Estimated by a model fitted to DFT

With ML-r2SCAN+rVV10, we obtain for Pnnm Pd2B(101) on P-3m1 Ni2In3(10-10) a work of separation of 2.69 J/m2.
Calculations on orthorhombic Y3TaO7(100) on top of orthorhombic GeS(001) with ML-r2SCAN+rVV10 yield a work of separation of 1.19 J/m2.